crystal, space group, case, theory, surface energy [J/m²]
tetragonal Ni2RuY3, "P4/mmm, no. 123", (101) face, ML-r²SCAN, 1.49
Sc4GeC2, P63/mmc, (0001) surface, ML-r²SCAN, 1.46
hexagonal Mo2N3Tc2, "P63/mmc, no. 194", (20-27) face, ML-PBEsol, 2.79
Sr2In3Ge2, C2/m, (001) surface, ML-r²SCAN, 0.54
Er2OsAl3, P63/mmc, (10-11) surface, ML-r²SCAN, 1.63
Cd2ZnFeSi2As5O, P1, (110) surface, ML-r²SCAN, 0.54
cubic AlOTa3, "Pm-3m, no. 221", (111) face, ML-PBEsol, 1.56
orthorhombic LaRhZn2, "Pmmn, no. 59", (110) face, ML-r²SCAN, 1.06
tetragonal GeSe, "I41md, no. 109", (101) face, ML-r2SCAN+rVV10, 0.33
rhombohedral Be2Ca, "R-3m, no. 166", (0001) face, ML-r²SCAN, 0.58
monoclinic CN2Rb2, "C2/m, no. 12", (40-1) face, ML-r²SCAN, 0.24
orthorhombic CuPdPt2, "Cmmm, no. 65", (010) face, ML-r²SCAN, 1.90